## Ba2SiS4 (barium thiosilicate) (space group P21/m), neutral V_S, S-rich
ML-r2SCAN results
formation enthalpy: 3.06 eV

## PtSbS (100) surface (space group P213)
ML-r2SCAN results
work function: 4.86 eV

## HgZn3 (space group P63/mmc)
ML-r2SCAN results
ρ(300 K): 10.5 μΩ-cm

## Sr3Al8CuNi4 (space group P4mm)
ML-r2SCAN results
E_form: -0.37 eV per atom

## Li2LaF5 (100) surface (space group Pnma)
ML-r2SCAN results
VBM depth below vacuum: 8.44 eV

## CoLu10AlTa2Nb10O48 (space group P1)
ML-r2SCAN results
E_form: -3.29 eV per atom

## Ca2MgSO6 (space group P21), S on Mg's site
ML-HSE06 results
remark: further charges may be stable
(0/-1) acceptor level above the valence band: 4.93 eV

## Ba(SH)2 (barium hydrosulfide) (space group P-3m1)
ML-r²SCAN+rVV10 results
estimated band-gap energy: 3.59 eV

## LaMg3 (100) (Fm-3m) contact on lithium chloride (100) (Fm-3m)
ML-r²SCAN+rVV10 with HSE06 band edges results
remark: this method failed a lab check
Schottky barrier height for electrons: 2.53 eV

## silicon nitride (10-10) (P63/m)/germanium disulfide (001) (P21/c) heterointerface
ML-r²SCAN+rVV10 with HSE06 band edges results
valence-band edge of Si3N4 above that of GeS2: 0.29 eV

## glassy Si-Ta-O (cation ratio Si:Ta = 83:17)
ML-r2SCAN results
remark: a learned potential made the glass
formation energy: -2.93 eV per atom

## Tl2Mg3H8 (space group C2/m), (100) surface
ML-r²SCAN+rVV10 results
VBM depth below vacuum: 5.16 eV

## ZnTiO3 (space group R3c), Sc on Ti's site
an ML model of the study of a defect (r²SCAN, against HSE06's band edges, with one trapped carrier's self-interaction removed) results
remark: further charges may be stable
energy of formation of the defect with the Fermi energy at the gap centre, in the growth limit that favours it: 0.21 eV

## Y8Al7Zn21Si3Au (space group I4/m)
ML-r2SCAN results
plasma frequency: 2.87 eV

## Ag2In2Se3S (space group C2), Br_Se
ML-r²SCAN with HSE06 band edges results
remark: further charges may be stable
(+1/0) donor level above the valence band: 1.11 eV

## Bi14O20(SO4) (space group Cm), K on Bi's site
an ML model of the study of a defect (r²SCAN, against HSE06's band edges) results
remark: further charges may be stable
energy of formation of the defect with the Fermi energy at the gap centre, in the growth limit that favours it: 0.60 eV

## Cu8GeS6 (space group Pna21)
ML-r2SCAN results
E_form: -0.26 eV per atom

## glassy S-Si-Ga (38 at.% Si and 18 at.% Ga, balance S)
ML-HSE06 results
remark: a learned potential made the glass
estimated band gap excluding tail states: 2.38 eV

## LaMoS3 (space group Pnma)
ML-HSE06 results
E_form: -1.63 eV per atom

## K2Co2PdO6 (space group C2/m)
ML-r2SCAN results
static dielectric constant ε_0: 8.8

## CdMg3S4 (space group P-43m), Mg diffusion via vacancies, ion charge: 2, path: the easiest
ML-r²SCAN+rVV10 on a learned potential's paths results
activation energy for migration: 0.92 eV

## Rb2Ge2Se5 (space group R3)
ML-r²SCAN and r²SCAN+rVV10 results
static dielectric constant ε_0: 7.5

## 6H-perovskite Ba3BiIr2O9, V_Ir, in the growth that favours it most
ML-r²SCAN with HSE06 band edges results
remark: further charges may be stable
ΔH_f (E_F = E_VBM + E_g/2): 1.59 eV

## La2Cu2O2TeS (space group P4mm), F_S
ML-HSE06 results
remark: further charges may be stable
(0/-1) acceptor level above the valence band: 0.95 eV